These calculated values have been blurred a little, so none is exact

Calculations on a missing phosphorus atom adjacent to cadmium substituting for indium in ZB indium phosphide with approximate HSE yield a transition level above valence band (+2/0) of 0.07 eV. With approximate HSE, we obtain for titanium substituting for hafnium adjacent to carbon substituting for oxygen in ferroelectric orthorhombic hafnium oxide a binding energy (positive if they attract) (C_O(-2) + Ti_Hf(-1) → C_O–Ti_Hf(-3)) of -0.83 eV. Calculations on calcium substituting for aluminum adjacent to calcium substituting for aluminum in sapphire (alumina) with approximate HSE yield a binding energy (positive if they attract) (Ca_Al(-1) + Ca_Al(0) → Ca_Al–Ca_Al(-1)) of 0.07 eV. Calculations on the hydrogen interstitial adjacent to tantalum substituting for hafnium in ordered Hf0.5Zr0.5O2 (space group Pc, no. 7) (long-range-ordered alloy) with approximate HSE yield a transition level below conduction band (+2/0) of 1.5 eV. With approximate r²SCAN, we obtain for copper hopping between interstitial positions in calcium fluoride (space group Fm-3m, no. 225) (fluorite-type, charge state +1) a migration barrier (in all three dimensions) of 1.39 eV. Calculations on fluorine substituting for oxygen adjacent to fluorine substituting for oxygen in quartz (silica) (space group P3221, no. 154) with approximate HSE yield a transition level above valence band (0/-2) of 6.7 eV. With approximate HSE, we obtain for an oxygen self-interstitial adjacent to silicon substituting for gallium in IGZO (space group P2/m, no. 10) (long-range-ordered alloy) a binding energy (positive if they attract) (Si_Ga(+1) + O_i(-2) → Si_Ga–O_i(-1)) of 1.33 eV. Calculations on Li on Zn's site next to a vacancy of Zn in zinc-blende ZnSe (space group F-43m) with approximate HSE (remark: Li_Zn–v_Zn can rearrange into a lower defect) yield a binding energy (positive if they attract) (between neutral defects) of 0.56 eV. Calculations on nitrogen substituting for oxygen adjacent to magnesium substituting for zirconium in monoclinic zirconia with approximate HSE yield a transition level above valence band (+3/+2) of 0.99 eV. With approximate r²SCAN, we obtain for phosphorus hopping between interstitial positions in YAG (space group Ia-3d, no. 230) (garnet, charge state -1) (remark: In r2SCAN a form with the displaced host atom further from the guest, or the host further rearranged, lies up to 0.3 eV below the lowest compact form) a migration barrier (in all three dimensions) of 0.49 eV. Calculations on O on Se's site next to Re on W's site in 2H-WSe2 (space group P63/mmc) with approximate HSE (remark: the donor level of Re_W is probably too deep) yield a binding energy (positive if they attract) (between neutral defects) of 0.26 eV. Calculations on the hydrogen interstitial adjacent to carbon substituting for oxygen in bixbyite indium oxide (space group Ia-3, no. 206) with approximate HSE yield a binding energy (positive if they attract) (between neutral defects) of 0.01 eV. With approximate HSE, we obtain for lithium substituting for gallium adjacent to calcium substituting for gallium in β-gallium oxide (remark: the host may rearrange around Ca_Ga–Li_Ga(+1)) a transition level below conduction band (+1/0) of 3.09 eV. Calculations on the hydrogen interstitial adjacent to lithium substituting for aluminum in wurtzite aluminum nitride (space group P63mc, no. 186) with approximate HSE yield a binding energy (positive if they attract) (Fermi level at the valence band's top) of 1.31 eV. With approximate HSE, we obtain for Be on Al's site next to a vacancy of Al in zinc-blende AlAs (space group F-43m) (remark: Be_Al–v_Al can rearrange into a lower defect) a transition level above valence band (-2/-3) of 1.08 eV. Calculations on magnesium substituting for silicon adjacent to gallium substituting for silicon in 4H-silicon carbide (space group P63mc, no. 186) with approximate HSE (remark: at or just beyond a band edge in HSE06) yield a transition level below conduction band (+1/0) of 3.33 eV.